Properties predicted by machine learning.

When BaMn$_2$OTe$_2$ (space group Imm2) is calculated with ML-r2SCAN, the effective hole mass is 1.47 m_0.